Surrogate-model predictions

1. film of rhombohedral NiS(02-21) on tetragonal CsAgO(110): estimated r2SCAN+rVV10 (remark: this method failed a lab check: work of separation) ideal work of separation (W_sep) 0.64 J/m2
2. film of cubic ScNi2(111) on cubic YZn(111): estimated r2SCAN+rVV10 ideal work of separation (W_sep) 3.66 J/m2
3. film of cubic Nb(110) on cubic TmTl(110): estimated r2SCAN+rVV10 ideal work of separation (W_sep) 2.83 J/m2
4. film of hexagonal Pm(0001) on cubic NdTe(100): estimated r2SCAN+rVV10 ideal work of separation (W_sep) 1.69 J/m2
5. ZnTiO3(10−14) covered by Cr(110): estimated r2SCAN+rVV10 (remark: this method failed a lab check: a work of adhesion's change between two substrates) separation work 2.25 J/m2
6. film of cubic Ta3Al2C(100) on cubic YAg(100): estimated r2SCAN+rVV10 ideal work of separation (W_sep) 3.45 J/m2
7. film of cubic ScAl3(110) on cubic LaMg(110): estimated r2SCAN+rVV10 ideal work of separation (W_sep) 2.45 J/m2
8. film of tetragonal CuAl2(101) on cubic RhSi(100): estimated r2SCAN+rVV10 ideal work of separation (W_sep) 2.77 J/m2
9. film of cubic LiTl(110) on rhombohedral Ni3Se2(01-12): estimated r2SCAN+rVV10 ideal work of separation (W_sep) 1.37 J/m2
10. film of orthorhombic Cu2GeTe3(010) on orthorhombic ZnCl2(010): estimated r2SCAN+rVV10 (remark: this method failed a lab check: work of separation) ideal work of separation (W_sep) 0.31 J/m2
11. film of hexagonal Pd2Si(0001) on hexagonal La(0001): estimated r2SCAN+rVV10 ideal work of separation (W_sep) 3.19 J/m2
12. film of orthorhombic W2C(010) on monoclinic TaAs2(20-1): estimated r2SCAN+rVV10 ideal work of separation (W_sep) 3.37 J/m2
13. film of cubic Rb2Se(110) on hexagonal YSF(10-10): estimated r2SCAN+rVV10 ideal work of separation (W_sep) 0.63 J/m2
14. film of hexagonal VP(10-10) on cubic NbFeSb(110): estimated r2SCAN+rVV10 (remark: this method failed a lab check: work of separation) ideal work of separation (W_sep) 2.97 J/m2
15. film of cubic Rh2P(110) on hexagonal Re(10-11): estimated r2SCAN+rVV10 ideal work of separation (W_sep) 4.64 J/m2
16. film of cubic NbIr3(100) on rhombohedral CaSnO3(0001): estimated r2SCAN+rVV10 (remark: this method failed a lab check: work of separation) ideal work of separation (W_sep) 1.18 J/m2